Crystal & Symmetry & Functional & Cohesive energy per atom [eV/atom] \\
\hline
Pd$_{12}$MoSi$_3$ & P$\bar{4}$m2, tetragonal & ML-r2SCAN & 4.69 \\
Li$_5$SbSe$_4$Cl$_2$ & Amm2, orthorhombic & ML-r2SCAN & 3.22 \\
Cd10Bi7Sb3O30 & P-1 & ML-r2SCAN & 3.71 \\
Pb$_2$MgBa$_2$SeO$_4$ & I4/m, tetragonal & ML-r2SCAN & 4.57 \\
Pd$_4$GeSi$_3$ & P2/m, monoclinic & ML-r2SCAN & 4.72 \\
ThPbCl$_6$ & P$\bar{3}$1c, trigonal & ML-r2SCAN+rVV10 & 4.25 \\
MgHg$_2$Cu$_2$O$_5$ & R$\bar{3}$m, rhombohedral & ML-r2SCAN+rVV10 & 3.55 \\
Bi$_2$HgSe$_4$ & P$\bar{4}$2m, tetragonal & ML-r2SCAN+rVV10 & 2.68 \\
Ir$_3$Ni$_{12}$MnO$_{16}$ & Pm$\bar{3}$m, cubic & ML-r2SCAN & 4.88 \\
YNa2Pd3 & P6/mmm & ML-r2SCAN & 3.49 \\
MgSi$_2$IrPd$_2$ & P2$_1$, monoclinic & ML-r2SCAN & 5.01 \\
YLa9Ge2S8 & Cm & ML-r2SCAN & 5.70 \\
ScMnBaO$_3$ & Cmcm, orthorhombic & ML-r2SCAN+rVV10 & 5.89 \\
SiGe$_2$Bi$_3$Te$_9$ & R$\bar{3}$, rhombohedral & ML-r2SCAN+rVV10 & 2.96 \\
MgPd5Zn6 & Immm & ML-r2SCAN & 3.12 \\
Al$_2$SeS$_2$ & C2/c, monoclinic & ML-r2SCAN+rVV10 & 4.37 \\